| compound | space group | case | method | remark | result |
|---|---|---|---|---|---|
| BiRhWO6 | P3 | F on O's site | an ML model of the study of a defect (r²SCAN, against HSE06's band edges) | further charges may be stable | ΔE$_f$ of the defect at midgap under optimal growth conditions for its formation 0.50 eV |
| Nb$_2$Ba$_4$TeO$_{12}$ | #160 | Nd$_{\mathrm{Ba}}$ defect, at the chemical potential limit most favorable to the defect | ML-r²SCAN with HSE06 band edges | further charges may be stable | defect formation energy at mid-gap 0.34 eV |
| Na6Ho(BO3)3 | P21/c | Si on B's site, in the growth that favours it most | ML-r²SCAN with HSE06 band edges | further charges may be stable | defect formation energy at mid-gap 1.03 eV |
| W$_4$Sr$_7$O$_{19}$ | #12 | N$_{\mathrm{O}}$ defect | an ML model of the study of a defect (r²SCAN, against HSE06's band edges) | further charges may be stable | ΔE$_f$ of the defect at midgap under optimal growth conditions for its formation 1.66 eV |
| Gd$_2$ZnO$_4$ | #227 | Zn$_{\mathrm{i}}$ defect, at the chemical potential limit most favorable to the defect | ML-r²SCAN with HSE06 band edges | further charges may be stable | defect formation energy at mid-gap -0.13 eV |
| Ra$_2$GeO$_4$ | #227 | H$_{\mathrm{i}}$ defect | an ML model of the study of a defect (r²SCAN, against HSE06's band edges) | further charges may be stable | ΔE$_f$ of the defect at midgap under optimal growth conditions for its formation 0.27 eV |
| potassium metaphosphate (KPO$_3$) | #2 | V$_{\mathrm{K}}$ defect, at the chemical potential limit most favorable to the defect | ML-r²SCAN with HSE06 band edges | further charges may be stable | defect formation energy at mid-gap -0.49 eV |
| yttrium oxyfluoride (YOF) | #129 | Nb$_{\mathrm{Y}}$ defect | an ML model of the study of a defect (r²SCAN, against HSE06's band edges, with one trapped carrier's self-interaction removed) | further charges may be stable | ΔE$_f$ of the defect at midgap under optimal growth conditions for its formation 1.29 eV |
| AgVO$_9$S$_2$ | #19 | N$_{\mathrm{O}}$ defect, at the chemical potential limit most favorable to the defect | ML-r²SCAN with HSE06 band edges | further charges may be stable | defect formation energy at mid-gap 3.67 eV |
| AgMg2AlTe4 | I-42m | Zn on Te's site | an ML model of the study of a defect (r²SCAN+rVV10, against HSE06's band edges, with one trapped carrier's self-interaction removed) | further charges may be stable | ΔE$_f$ of the defect at midgap under optimal growth conditions for its formation 3.44 eV |
| AlGaZn$_4$As$_2$Se$_4$ | #21 | V$_{\mathrm{Se}}$ defect, at the chemical potential limit most favorable to the defect | ML-r²SCAN with HSE06 band edges | further charges may be stable | defect formation energy at mid-gap 2.29 eV |
| Ag$_3$POSe$_3$ | #8 | V$_{\mathrm{O}}$ defect, at the chemical potential limit most favorable to the defect | ML-r²SCAN with HSE06 band edges | further charges may be stable | defect formation energy at mid-gap 0.64 eV |
| CaMgSe2 | R3m | Mg on Ca's site, in the growth that favours it most | ML-r²SCAN+rVV10 with HSE06 band edges | further charges may be stable | defect formation energy at mid-gap 0.00 eV |
| TaRuBi | F-43m | Ru vacancy, in the growth that favours it most | ML-r²SCAN with HSE06 band edges | further charges may be stable | defect formation energy at mid-gap 2.03 eV |
| As$_2$TeSe$_2$ | #12 | N$_{\mathrm{Te}}$ defect, at the chemical potential limit most favorable to the defect | ML-r²SCAN with HSE06 band edges | further charges may be stable | defect formation energy at mid-gap 2.51 eV |
| AlInTe$_3$ | #9 | V$_{\mathrm{Te}}$ defect, at the chemical potential limit most favorable to the defect | ML-r²SCAN+rVV10 with HSE06 band edges | further charges may be stable | defect formation energy at mid-gap 1.08 eV |